Machine-learning estimates, not calculations

With ML-estimated r2SCAN+rVV10, we obtain for hexagonal Nb₃S₄(112̄0) on a rhombohedral bismuth(011̄2) substrate a W_sep of 0.6 J/m^2. With ML-estimated r2SCAN+rVV10, we obtain for cubic ruthenium aluminide (110) on a monoclinic scandium tantalate (110) substrate (remark: this method failed a lab check: work of separation) a W_sep of 1.3 J/m^2. Calculations on Cu(001) on CaZrO3(001) (orthorhombic perovskite structure) with ML-estimated r2SCAN+rVV10 (remark: this method failed a lab check: a work of adhesion's change between two substrates) yield a W_sep of 1.1 J/m^2. With ML-estimated r2SCAN+rVV10, we obtain for Pnma SrNbO3(010) on Pm-3m Mg3NF3(100) (remark: this method failed a lab check: work of separation) a W_sep of 2.9 J/m^2. Calculations on orthorhombic dicalcium germanide (100) on a scheelite hafnium germanate (103) substrate with ML-estimated r2SCAN+rVV10 yield a W_sep of 2.3 J/m^2. Calculations on hexagonal dihafnium sulfide (0001) on an orthorhombic Y₃Ge₅(001) substrate with ML-estimated r2SCAN+rVV10 yield a W_sep of 3.5 J/m^2. With ML-estimated r2SCAN+rVV10, we obtain for cubic MgPd(110) on a tetragonal InGaP₂(112) [zincblende (110)] substrate (remark: this method failed a lab check: work of separation) a W_sep of 1.7 J/m^2. Calculations on tetragonal niobium tetratelluride (110) on an orthorhombic Ca₃SiO(001) substrate with ML-estimated r2SCAN+rVV10 (remark: this method failed a lab check: work of separation) yield a W_sep of 1.5 J/m^2.